Estimated by a model fitted to DFT

Crystal	Space group	System	Theory	Fixed-charge binding energy for Fe_Al(-2) + Se_O(0) → Fe_Al–Se_O(-2) [eV]
alpha-Al2O3	R-3c	Fe on Al's site next to Se on O's site	ML-HSE06	0.73